Estimates for ideal, clean interfaces

We ran ML-r²SCAN+rVV10 on an Al(111)/hexagonal CdSe(0001)A junction (remark: this method failed a lab check: work of separation) and found that its interface separation energy is 0.78 J/m^2.
When a MnIr(112)/Ti5Si3(10-10) junction is calculated with ML-r²SCAN+rVV10, the interface separation energy is 4.76 J/m^2.
We ran ML-r²SCAN+rVV10 on a Co2Si(100)/CuGaTe2(110) junction (remark: this method failed a lab check: work of separation) and found that its interface separation energy is 2.32 J/m^2.
When a Li(111)/Al5C3N(0001) junction is calculated with ML-r²SCAN+rVV10 (remark: this method failed a lab check: work of separation), the interface separation energy is 0.85 J/m^2.
We ran ML-r²SCAN+rVV10 on a Ru2Si(001)/WB2(0001) junction and found that its interface separation energy is 5.22 J/m^2.
When an YZn(110)/InS(100) junction is calculated with ML-r²SCAN+rVV10 (remark: this method failed a lab check: work of separation), the interface separation energy is 1.93 J/m^2.
When a RuTe2(111)/RbHoS2(10-14) junction is calculated with ML-r²SCAN+rVV10, the interface separation energy is 0.47 J/m^2.
When the Ca(001)–Al-terminated V2AlC(0001) (211 MAX structure) interface is calculated with ML-r²SCAN+rVV10 (remark: this method has passed no lab check, and failed one on pairs that react), the work of interfacial separation per unit area is 1.64 J/m^2.
We ran ML-r²SCAN+rVV10 on a Nb3S4(11-20)/NaN3(01-12) junction (remark: this method failed a lab check: work of separation) and found that its interface separation energy is 0.55 J/m^2.
We ran ML-r²SCAN+rVV10 on the Ce(111)–HfSiO4(101) (zircon structure) interface (remark: this method failed a lab check: a work of adhesion's change between two substrates) and found that its work of interfacial separation per unit area is 2.08 J/m^2.
When a NiSb(10-11)/SrHBr(001) junction is calculated with ML-r²SCAN+rVV10 (remark: this method failed a lab check: work of separation), the interface separation energy is 0.45 J/m^2.
When a CsPbCl3(110)/AgInS2(110) junction is calculated with ML-r²SCAN+rVV10, the interface separation energy is 0.38 J/m^2.
We ran ML-r²SCAN+rVV10 on a NbRh3(100)/RhSi(110) junction and found that its interface separation energy is 4.11 J/m^2.
We ran ML-r²SCAN+rVV10 on a SrSn(001)/Ru(10-10) junction and found that its interface separation energy is 2.42 J/m^2.
When a PtSb(10-11)/Tc(10-10) junction is calculated with ML-r²SCAN+rVV10, the interface separation energy is 3.2 J/m^2.
We ran ML-r²SCAN+rVV10 on I-42m Zr3GeO8(001) on Fm-3m K2S(110) and found that its interface separation energy is 0.74 J/m^2.
When the Cr(110)–IrO2(110) (rutile structure) interface is calculated with ML-r²SCAN+rVV10 (remark: this method has passed no lab check, and failed one on pairs that react), the work of interfacial separation per unit area is 4.3 J/m^2.
When the Ni(111)–TiO2(100) (rutile structure) interface is calculated with ML-r²SCAN+rVV10 (remark: this method failed a lab check: a work of adhesion's change between two substrates), the work of interfacial separation per unit area is 1.05 J/m^2.
We ran ML-r²SCAN+rVV10 on a NiMnSb(100)/SrBiO3(10-1) junction (remark: this method failed a lab check: work of separation) and found that its interface separation energy is 3.14 J/m^2.
When P63/mmc Os(0001) on P63mc CdSe(10-10) is calculated with ML-r²SCAN+rVV10 (remark: this method failed a lab check: work of separation), the interface separation energy is 1.69 J/m^2.
We ran ML-r²SCAN+rVV10 on a TiIr3(100)/Sr2Nb2O7(010) junction (remark: this method failed a lab check: work of separation) and found that its interface separation energy is 1.62 J/m^2.
When an AuSn4(001)/NiSb(0001) junction is calculated with ML-r²SCAN+rVV10, the interface separation energy is 2.78 J/m^2.
We ran ML-r²SCAN+rVV10 on Pnma Ni2Si(100) on Pnnm Bi2O2S(021) (remark: this method failed a lab check: work of separation) and found that its interface separation energy is 1.49 J/m^2.
When P41212 Ti5Si4(101) on Fm-3m Na2S(110) is calculated with ML-r²SCAN+rVV10 (remark: this method failed a lab check: work of separation), the interface separation energy is 1.01 J/m^2.
When a HfGe2(010)/Ag(111) junction is calculated with ML-r²SCAN+rVV10, the interface separation energy is 2.17 J/m^2.
We ran ML-r²SCAN+rVV10 on Fm-3m CoSi2(110) on Cc Cu2SiS3(010) (remark: this method failed a lab check: work of separation) and found that its interface separation energy is 1.68 J/m^2.
We ran ML-r²SCAN+rVV10 on a PtSn(10-11)/ThO2(110) junction (remark: this method failed a lab check: work of separation) and found that its interface separation energy is 1.14 J/m^2.
We ran ML-r²SCAN+rVV10 on a LaH2(111)/Y2BiO2(101) junction and found that its interface separation energy is 1.66 J/m^2.
We ran ML-r²SCAN+rVV10 on a PtCoO2(0001)/Ru2Si(010) junction and found that its interface separation energy is 5.7 J/m^2.
We ran ML-r²SCAN+rVV10 on P6/mmm TiB2(10-11) on Pnma Sr2Ge(010) (remark: this method failed a lab check: work of separation) and found that its interface separation energy is 1.77 J/m^2.
When an IrO2(101)/MgTe(10-10) junction is calculated with ML-r²SCAN+rVV10 (remark: this method failed a lab check: work of separation), the interface separation energy is 1.48 J/m^2.
When a Ni3Ge(100)/HfH2(112) junction is calculated with ML-r²SCAN+rVV10, the interface separation energy is 3.82 J/m^2.